{"formula": "BaZrGe3O9", "sg": "P-6c2, hexagonal", "xc": "ML-r2SCAN shifted to the HSE06 gap", "reciprocal dispersive power": 48.9}
{"formula": "manganese orthosilicate olivine", "case": "temp. 300 K", "xc": "ML-r2SCAN+U", "median τ of heat-carrying phonons [ps]": 6.0}
{"formula": "SrMgSiS4", "sg": "I4/mmm, tetragonal", "xc": "ML-r2SCAN", "Pugh's ratio B/G": 2.00}
{"formula": "VB", "sg": "Pnma", "xc": "ML-r2SCAN", "Pugh's ratio B/G": 1.170}